Estimated by a model fitted to DFT

surrogate r2SCAN+rVV10 run on Pm-3n Nb3Ge(100) on Cmcm Hf3AlN(021) finished: work of interfacial separation = 3.85 J m-2
surrogate r2SCAN+rVV10 run on Pm-3m SrMg(110) on P6/mmm TaB2(10-11) finished: work of interfacial separation = 1.9 J m-2
surrogate r2SCAN+rVV10 run on orthorhombic FeB(110)/monoclinic Nb6C5(11-1) finished: work of interfacial separation = 3.62 J m-2
surrogate r2SCAN+rVV10 run on hexagonal YB2(10-10)/CrB-type NiB(111) finished: work of interfacial separation = 4.41 J m-2
surrogate r2SCAN+rVV10 run on cubic Laves phase NdPt2(100)/hexagonal MoS2(0001) (remark: this method failed a lab check: work of separation) finished: work of interfacial separation = 1.2 J m-2
surrogate r2SCAN+rVV10 run on hexagonal Ta5N6(10-10)/scheelite CaWO4(001) (remark: this method failed a lab check: work of separation) finished: work of interfacial separation = 2.06 J m-2
surrogate r2SCAN+rVV10 run on cubic NbN(100)/hexagonal TiB2(10-12) finished: work of interfacial separation = 4 J m-2
surrogate r2SCAN+rVV10 run on λ-NdBO3(101)/ferroelectric orthorhombic ZrO2(100) finished: work of interfacial separation = 1.65 J m-2
surrogate r2SCAN+rVV10 run on D03 Fe3Al(100)/hexagonal MoSe2(0001) (remark: this method failed a lab check: work of separation) finished: work of interfacial separation = 1.22 J m-2
surrogate r2SCAN+rVV10 run on cubic Ni3Ge(110)/cubic ZnGa2O4(110) (remark: this method failed a lab check: work of separation) finished: work of interfacial separation = 2.01 J m-2
surrogate r2SCAN+rVV10 run on C15 MgCu2(100)/tetragonal SnO2(100) (remark: this method failed a lab check: work of separation) finished: work of interfacial separation = 2.64 J m-2
surrogate r2SCAN+rVV10 run on cubic VN(100)/hexagonal CdS(10-10) (remark: this method failed a lab check: work of separation) finished: work of interfacial separation = 0.65 J m-2
surrogate r2SCAN+rVV10 run on face-centered cubic Ag(110)/orthorhombic Ru5Si3(010) finished: work of interfacial separation = 2.88 J m-2
surrogate r2SCAN+rVV10 run on CsCl-type SmRh(100)/tetragonal AgAlSe2(101) (remark: this method failed a lab check: work of separation) finished: work of interfacial separation = 2.2 J m-2
surrogate r2SCAN+rVV10 run on interface between La(001) and TaC(001) (rock salt type) (remark: this method has passed no lab check, and failed one on pairs that react) finished: work of separation (WoS) = 2.28 J m-2
surrogate r2SCAN+rVV10 run on hexagonal SrPd5(11-21)/CaCu5-type ThIr5(11-21) finished: work of interfacial separation = 4.24 J m-2
surrogate r2SCAN+rVV10 run on cubic LaB6(111)/trigonal HfTe2(0001) finished: work of interfacial separation = 0.52 J m-2
surrogate r2SCAN+rVV10 run on P3121 IrGe4(10-10) on Pna21 ZnSiN2(100) (remark: this method failed a lab check: work of separation) finished: work of interfacial separation = 1.76 J m-2
surrogate r2SCAN+rVV10 run on orthorhombic Cr3C2(001)/bcc V(110) finished: work of interfacial separation = 5.96 J m-2
surrogate r2SCAN+rVV10 run on P21/m Ir4Si5(10-1) on P-3m1 MgCl2(0001) (remark: this method failed a lab check: work of separation) finished: work of interfacial separation = 0.24 J m-2
surrogate r2SCAN+rVV10 run on rock-salt TbAs(100)/tetragonal Mo2B(001) finished: work of interfacial separation = 3.07 J m-2
surrogate r2SCAN+rVV10 run on B2 YAg(110)/tetragonal Hf2Si(101) finished: work of interfacial separation = 2.56 J m-2
surrogate r2SCAN+rVV10 run on hexagonal TiSe(10-10)/trigonal MgAl2C2(10-11) (remark: this method failed a lab check: work of separation) finished: work of interfacial separation = 1 J m-2
surrogate r2SCAN+rVV10 run on interface between Sr(001) and Na2O(110) (antifluorite type) (remark: this method failed a lab check: a work of adhesion's change between two substrates) finished: work of separation (WoS) = 0.98 J m-2